Predictions of a model fitted to DFT for possibly hypothetical materials (not calculations)

1L ZrS3 on a TaN (100) electrode / ML-r²SCAN+rVV10 / unrelaxed work of adhesion: 3.92 J m-2
1L Bi2Se3 on a Rh (100) electrode / ML-r²SCAN+rVV10 / unrelaxed work of adhesion: 3.67 J m-2
1L WSe2 on a Hf (0001) electrode / ML-r²SCAN+rVV10 / unrelaxed work of adhesion: 1.67 J m-2
monolayer BiOI on VTe2 / ML-r²SCAN+rVV10 / unrelaxed work of adhesion: 0.23 J m-2
monolayer MoSi2N4 on Td-MoTe2 / ML-r²SCAN+rVV10 / unrelaxed work of adhesion: 0.27 J m-2
1L HfS2 on a Sn (101) electrode / ML-r²SCAN+rVV10 / unrelaxed work of adhesion: 0.39 J m-2
1L ZrSe2 on a PtTe2 electrode / ML-r²SCAN+rVV10 / unrelaxed work of adhesion: 0.28 J m-2
1L MoSi2N4 on a Rh (111) electrode / ML-r²SCAN+rVV10 / unrelaxed work of adhesion: 0.55 J m-2
1L phosphorene on a Ru (0001) electrode / ML-r²SCAN+rVV10 / unrelaxed work of adhesion: 3.80 J m-2
1L WSSe (S side down) on a HfTe2 electrode / ML-r²SCAN+rVV10 / unrelaxed work of adhesion: 0.26 J m-2
1L HfS2 on an As (0001) electrode / ML-r²SCAN+rVV10 / unrelaxed work of adhesion: 0.28 J m-2
1L SnSe on a Ni (100) electrode / ML-r²SCAN+rVV10 / unrelaxed work of adhesion: 2.90 J m-2
1L PbI2 on a Co (0001) electrode / ML-r²SCAN+rVV10 / unrelaxed work of adhesion: 0.59 J m-2
1L BiOCl on a ZrSiTe electrode / ML-r²SCAN+rVV10 / unrelaxed work of adhesion: 0.20 J m-2
1L GeSe on a Fe (110) electrode / ML-r²SCAN+rVV10 / unrelaxed work of adhesion: 3.29 J m-2
1L MoSSe (Se side down) on a NbS2 electrode / ML-r²SCAN+rVV10 / unrelaxed work of adhesion: 0.36 J m-2